Estimated by a model fitted to DFT

Calculations on the S_{O}–Ti_{Al} pair in α-aluminum oxide (R-3c, rhombohedral) with surrogate HSE06 yield a binding energy (positive if they attract) (S_O(+2) + Ti_Al(+1) → S_O–Ti_Al(+3)) of -0.5 eV.